# Estimates from a network trained on simulations for materials that may not exist

Fe3BiO6 (Pnma); ML-r2SCAN+U and HSE06; high-frequency dielectric constant 5.92
LiNi2MnO4 (Cmmm); ML-DFT-HSE06; high-frequency dielectric constant 5.01
Gd3ScV4O16 (C2/c); ML-DFT-r2SCAN; ion-clamped dielectric constant (r²SCAN) 4.37
Al4SnS7 (Pc); ML-r2SCAN and r2SCAN+rVV10; high-frequency dielectric constant 4.91
Cs8Ca6Np3Al2S24 (P-31m); ML-DFT-HSE06; high-frequency dielectric constant 4.69
Bi2CuScS5 (Cmc21); ML-DFT-HSE06; high-frequency dielectric constant 9.0
Tl2CaNpS4 (P2/m); ML-DFT-r2SCAN; ion-clamped dielectric constant (r²SCAN) 6.95
Na2AgSbS4 (P2); ML-DFT-HSE06; high-frequency dielectric constant 4.81